formula; space group; theory; σ_abs/V for a small spherical nanoparticle in water at λ = 700–1350 nm [μm²/μm³]
MoCrMnGa; F4̄3m, #216; ML-r2SCAN; 4.0